Approximate values: calculated results with some random noise added.

Going by approximate r²SCAN+rVV10 with HSE06 band edges, the valence band lineup (MoTe2 measured from In2Se3-oct) for an In2Se3-oct/MoTe2 heterobilayer (remark: unreliable, as it has next to no gap; this method failed a lab check: barrier for holes) should be 1.40 eV.
Question: For InSe on WS2 (remark: this method failed a lab check: barrier for holes), what is the valence band lineup (WS2 measured from InSe) in approximate r²SCAN+rVV10 with HSE06 band edges? Answer: about 0.3 eV.
We consider LaOBr on ZrSeS (remark: this method failed a lab check: barrier for holes), for which the approximate r²SCAN+rVV10 with HSE06 band edges valence band lineup (ZrSeS measured from LaOBr) is 1.76 eV.
The approximate r²SCAN+rVV10 with HSE06 band edges functional places the valence band lineup (MoSi2N4 measured from CH) for a CH/MoSi2N4 heterobilayer (remark: this method failed a lab check: barrier for holes) at about -0.49 eV.
In this work, the valence band lineup (HfS2 measured from GaSe) for a GaSe/HfS2 heterobilayer (remark: this method failed a lab check: barrier for holes) at the approximate r²SCAN+rVV10 with HSE06 band edges level is -0.43 eV.
For a system consisting of a PtSeTe/HfSeS heterobilayer (remark: unreliable, as it has next to no gap; this method failed a lab check: barrier for holes), the approximate r²SCAN+rVV10 with HSE06 band edges valence band lineup (HfSeS measured from PtSeTe) is about -1.3 eV.
Our approximate r²SCAN+rVV10 with HSE06 band edges estimate of the valence band lineup (BiTeCl measured from BiTeI) for a BiTeI/BiTeCl heterobilayer (remark: this method failed a lab check: barrier for holes) is about -1.0 eV.
Note on a W0.25Mo0.75Te2/MoSeTe heterobilayer (remark: this method failed a lab check: barrier for holes): valence band lineup (MoSeTe measured from Mo0.75W0.25Te2) with approximate r²SCAN+rVV10 with HSE06 band edges is about 0.1 eV.
The value we adopt for the approximate r²SCAN+rVV10 with HSE06 band edges valence band lineup (Mo0.75W0.25Te2 measured from HfSSe) of HfSSe on Mo0.75W0.25Te2 (remark: this method failed a lab check: barrier for holes) is about 1.0 eV.
Property: valence band lineup (MoSe2 measured from PtSeS); system: a PtSeS/MoSe2 heterobilayer (remark: this method failed a lab check: barrier for holes); approximate r²SCAN+rVV10 with HSE06 band edges value: 1.05 eV.
The valence band lineup (WSe2 measured from ZrS2) that approximate r²SCAN+rVV10 with HSE06 band edges assigns to a ZrS2/WSe2 heterobilayer (remark: this method failed a lab check: barrier for holes) is about 2.02 eV.
The predicted valence band lineup (ZrS3 measured from HfS2) for HfS2 on ZrS3 (remark: this method failed a lab check: barrier for holes), using approximate r²SCAN+rVV10 with HSE06 band edges, is 0.63 eV.
What does approximate r²SCAN+rVV10 with HSE06 band edges give for the valence band lineup (In2Se3-oct measured from YOBr) of an YOBr/In2Se3-oct heterobilayer (remark: this method failed a lab check: barrier for holes)? 1.06 eV.
In the approximate r²SCAN+rVV10 with HSE06 band edges description of a MoSTe/GaS heterobilayer (remark: this method failed a lab check: barrier for holes), the valence band lineup (GaS measured from MoSTe) is about -1.99 eV.
With exchange and correlation described by approximate r²SCAN+rVV10 with HSE06 band edges, the valence band lineup (SnSe measured from MoTe2) for a MoTe2/SnSe heterobilayer (remark: this method failed a lab check: barrier for holes) is 0.5 eV.
The table lists the approximate r²SCAN+rVV10 with HSE06 band edges valence band lineup (SnS2 measured from BiClTe) for a BiClTe/SnS2 heterobilayer (remark: this method failed a lab check: barrier for holes) as -1.52 eV.
Q: What is the approximate r²SCAN+rVV10 with HSE06 band edges valence band lineup (MoSi2N4 measured from PtS2) for PtS2 on MoSi2N4 (remark: this method failed a lab check: barrier for holes)? A: 1.20 eV.
